Formula, Symmetry, System, Method, Remark, Result
Nb6Sb2Pd11W9, #2, (010) slab, ML-r²SCAN, -, work function φ 4.53 eV
Sr6SiIn5, #65, -, ML-r²SCAN, -, plasma frequency 4.07 eV
LaZr2Rh2 intermetallic, #139, -, ML-r²SCAN, -, ρ(300 K) 41.4 μΩ·cm
rubidium fluoride Rb2F13, #2, -, ML-r²SCAN, -, hole effective mass 10.3 m₀
barium palladium sulfide Ba5Pd4S, #131, -, ML-r²SCAN, -, modulus of rigidity 16.3 GPa
Ag(111) grown on CaMg2N2(0001), -, -, ML-r²SCAN+rVV10, this method failed a lab check, work of separation per unit area 1.00 J m⁻²
P42/mnm RuO2(110) on I4/mcm CuAl2(110), -, -, ML-r²SCAN+rVV10, this method failed a lab check, work of separation per unit area 3.43 J m⁻²
strontium indium zirconium nitride SrIn2ZrN4, #164, -, ML-r²SCAN, -, predicted bandgap energy 0.90 eV
SbSiO(PO4)2, #130, -, ML-HSE, -, predicted bandgap energy 2.48 eV
Tl2Ni(SeO4)2·6H2O, P21/c, -, ML-HSE, -, predicted bandgap energy 5.32 eV
La2Ga9Sn intermetallic, #123, -, ML-r²SCAN, -, predicted bandgap energy 0.00 eV
"melt-quenched amorphous germanium-arsenic-selenium (42 at.% Ge, 17 at.% As and 41 at.% Se)", -, -, ML-r²SCAN, a learned potential made the glass, ε(0) 17.6
Y3Hf6V2AsO24, #25, -, ML-r²SCAN, without LO-TO splitting, highest phonon wavenumber at q = 0 (without LO–TO splitting) 894 cm^-1
Zr, P63/mmc, dilute In solute, ML-r²SCAN, -, ΔH_sol (elemental solute reference) -0.91 eV
amorphous Al0.8Be0.2O1.4 on 4H-SiC, -, -, ML-r²SCAN with hybrid band edges, a learned potential made the glass; this method failed a lab check, conduction band offset (barrier for electrons) 1.12 eV
sodium palladium carbide Na2PdC2, #164, -, ML-r²SCAN, -, modulus of rigidity 23.0 GPa
palladium chromium oxide Pd3CrO6, #148, "O vacancy migration, ion charge: -2, path: the easiest", ML-HSE06 on a learned potential's paths, -, migration barrier 1.41 eV
Ge3Te2S, #164, -, ML-evGW0, -, predicted bandgap energy 0.37 eV
TiW2Se4O2, #7, -, ML-r²SCAN+rVV10, -, modulus of rigidity 35.1 GPa
Ca2CoMg6, Fm-3m, (111) surface, ML-RPBE, -, RPBE-calculated nitrogen adsorption energy ΔE_N* -0.96 eV
LuHf24Ni2ClO52, #72, -, ML-DD-r²SCANH with spin-orbit coupling, -, predicted bandgap energy 2.69 eV
titanium thallium ruthenium oxide TiTl2RuO7, #1, -, ML-GGA-PBEsol, -, modulus of rigidity 64 GPa
Fe10Co5B6P2N, #6, (100) slab, ML-r²SCAN, -, E_surf 2.26 J m⁻²
erbium manganese aluminum carbide Er4Mn2Al10C15, #113, -, ML-LDA, -, modulus of rigidity 114 GPa